Machine-learning estimates, not calculations

R-3m Sb(0001) on Pnma Ni2Ge(001) / ML-estimated r²SCAN+rVV10 / work of separation: 1.7 J/m²
hexagonal Co(10-11)/tetragonal AlInAs2(001) [zincblende (100)] junction / ML-estimated r²SCAN+rVV10 (remark: this method failed a lab check: work of separation) / work of separation: 1.8 J/m²
hexagonal C(0001)/CsCl-type YAg(111) junction / ML-estimated r²SCAN+rVV10 / work of separation: 0.9 J/m²
body-centered cubic Li(110)/tetragonal Zr3Te(100) junction / ML-estimated r²SCAN+rVV10 / work of separation: 1.5 J/m²
Pt3Sn(111) on CaWO4(112) (scheelite structure) / ML-estimated r²SCAN+rVV10 (remark: this method failed a lab check: a work of adhesion's change between two substrates) / work of separation: 0.7 J/m²
tetragonal Co2B(101)/hexagonal Sm(0001) junction / ML-estimated r²SCAN+rVV10 / work of separation: 3.7 J/m²
Sb(0001) deposited on IrSi(011) / ML-estimated r²SCAN+rVV10 (remark: this method has passed no lab check, and failed one on pairs that react) / work of separation: 1 J/m²
NaCl-type InTe(100)/orthorhombic NiSi(001) junction / ML-estimated r²SCAN+rVV10 / work of separation: 1.3 J/m²
MAX-phase Zr2InN(10-10)/orthorhombic NiSi(001) junction / ML-estimated r²SCAN+rVV10 / work of separation: 2.7 J/m²
P63/mmc Tb(10-11) on R-3m LiPb(10-11) / ML-estimated r²SCAN+rVV10 / work of separation: 2.2 J/m²
Pm-3m CoGa(110) on P6/mmm HfB2(10-11) / ML-estimated r²SCAN+rVV10 / work of separation: 3.3 J/m²
rhombohedral KLuS2(0001)/trigonal TiS2(0001) junction / ML-estimated r²SCAN+rVV10 / work of separation: 0.4 J/m²
Fe2P-type Pd2Si(10-10)/hexagonal Pm(0001) junction / ML-estimated r²SCAN+rVV10 / work of separation: 3.6 J/m²
tetragonal Nb5Te4(100)/face-centered cubic Pd(100) junction / ML-estimated r²SCAN+rVV10 / work of separation: 1.9 J/m²
P6/mmm SrPd5(10-10) on P-3m1 Mg3Sb2(10-11) / ML-estimated r²SCAN+rVV10 (remark: this method failed a lab check: work of separation) / work of separation: 2.6 J/m²
tetragonal Ni2B(101)/cubic YSe(100) junction / ML-estimated r²SCAN+rVV10 / work of separation: 2.5 J/m²